Estimates for ideal, clean interfaces

1. β-Mn-type Mo$_{3}$Al$_{2}$C(100)/tetragonal Nb$_{4}$N$_{5}$(001) stack: surrogate r2SCAN+rVV10 work per unit area to separate the interface into two free surfaces 3.56 J/m^2
2. Fm-3m Pt(111) on P4/nmm ZrS(001): surrogate r2SCAN+rVV10 work per unit area to separate the interface into two free surfaces 3.15 J/m^2
3. Cu$_{3}$Au(111)/LaAlO$_{3}$(10−14) interface: surrogate r2SCAN+rVV10 (remark: this method failed a lab check: a work of adhesion's change between two substrates) reversible work per unit area to separate the interface into two free surfaces 1.08 J/m^2
4. α-Ga(111)/rhombohedral Bi$_{4}$Se$_{3}$(0001) stack: surrogate r2SCAN+rVV10 work per unit area to separate the interface into two free surfaces 0.66 J/m^2
5. cubic TaIr$_{3}$(111)/cubic YIr$_{2}$(111) stack: surrogate r2SCAN+rVV10 work per unit area to separate the interface into two free surfaces 4.53 J/m^2
6. hexagonal ZrNi$_{3}$(10-10)/hexagonal PtSb(10-10) stack: surrogate r2SCAN+rVV10 work per unit area to separate the interface into two free surfaces 2.49 J/m^2
7. Pa-3 CuS2(110) on Fm-3m Pd(110): surrogate r2SCAN+rVV10 work per unit area to separate the interface into two free surfaces 2.76 J/m^2
8. Pm-3m SrZrO3(100) on F-43m InAs(100): surrogate r2SCAN+rVV10 work per unit area to separate the interface into two free surfaces 1.21 J/m^2
9. Pnma Ir2Si(010) on Fm-3m NbN(100): surrogate r2SCAN+rVV10 work per unit area to separate the interface into two free surfaces 3.11 J/m^2
10. cubic AlP(110)/trigonal Mg$_{3}$Nb$_{6}$O$_{11}$(11-20) stack: surrogate r2SCAN+rVV10 work per unit area to separate the interface into two free surfaces 1.38 J/m^2